{"compound": "Na2Mn(PO4)2", "space_group": "P-3, No. 147", "method": "ML-r2SCAN+U shifted to the HSE06 gap", "refractive index n (λ → ∞)": 1.8}